Rough figures, taken from calculations and perturbed at random

rutile TiO2, K in interstitial configuration [+1] / approximate HSE06 / diffusion barrier (along [0 0 1]) 1.78 eV
WSe2, Fe_int(+1), bulk 2H, unpaired electrons: 3 / approximate r2SCAN / kinetic barrier to long-range diffusion (within the (0 0 1) plane) 0.83 eV
Al2O3, diffusing Pt interstitials in the 0 charge state, θ-phase / approximate HSE06 / migration barrier (along [0 1 0]) 1 eV
GeO2 (space group P42/mnm), mobile interstitial P carrying total charge +5, rutile / approximate r2SCAN (remark: r2SCAN's barrier changed by +0.40 eV from the smaller supercell to the larger, so it may not be converged in the cell's size) / activation energy for migration (along [0 0 1]) 1.99 eV
Y3Al5O12 (space group Ia-3d), interstitial S atoms in charge state +2, garnet / approximate HSE06 / migration barrier (in all three dimensions) 1.48 eV
cuprite Cu2O, interstitial B atoms carrying total charge -1 / approximate r2SCAN (remark: The program warned of excitonic_instability at the lowest form or on the highest hop, so an electronic state may not be the lowest; The lowest form's or the saddle's largest moves, in the smaller cell and then in HSE06, add up to over 0.8 Å, so HSE06's value is less sure) / migration barrier (in all three dimensions) 1.65 eV
CaF2 (space group Fm-3m), +4 state of Si_i, fluorite-type / approximate r2SCAN (remark: 8 of the search's elastic bands or relaxations gave no result, which could hide a lower path; r2SCAN's barrier changed by -0.53 eV from the smaller supercell to the larger, so it may not be converged in the cell's size; Not every hop of the path was converged in the final supercell; The lowest form's or the saddle's largest moves, in the smaller cell and then in HSE06, add up to over 0.8 Å, so HSE06's value is less sure) / hopping barrier for long-range diffusion (in all three dimensions) 1.89 eV